ML-DFT-r2SCAN gives SrAu2O4 (I41/a) (T/K = 300) a frequency below which heat is carried (90%) of 114 cm-1.
ML-r2SCAN+U gives BZT (Ba3ZnTa2O9) (T/K = 300) a frequency below which heat is carried (90%) of 296 cm-1.